Provenance: each value below was estimated by a machine-learned model emulating the named method, and none was calculated or measured. Some random noise has been added.

The binding energy (neutral pair relative to its separate neutral parts, positive if bound) obtained with estimated HSE06 for Si with a substitutional Ni atom sitting right next to one Ga atom in place of a host Si atom is 0.1 eV.
Going by estimated r2SCAN+rVV10, the separation energy per unit area (after relaxation, impurity kept on the side that minimizes the energy) for the Pt(111)/SiO2(001) (α-cristobalite structure) interface with 0.80 ML of H (remark: this method failed a lab check: a work of adhesion's change between two substrates) should be 1.4 J/m².
Entry for SiGe, ordered as zinc blende (the real alloy is random) containing Co occupying one Ge site and the Fe_Si substitutional defect as nearest neighbours: estimated HSE06 neutral complex binding energy = 0.64 eV.
We consider a single B atom replacing Sr as a nearest neighbour of Cr at an interstitial site in SrTiO3, for which the estimated HSE06 neutral complex binding energy is 2.3 eV.
For the pair dissociation energy (energy needed to split the neutral pair into isolated neutral defects) for the nearest-neighbour configuration of H on the Si sublattice and Sn on the Ge sublattice in SiGe (F-43m), the estimated HSE06 value is 0.5 eV.
Our estimated HSE06 estimate of the binding energy of the added interstitial for an extra Hf atom between lattice sites trapped by the dopant-decorated vacancy Sb4V in Ge (remark: all defects neutral) is 1.6 eV.
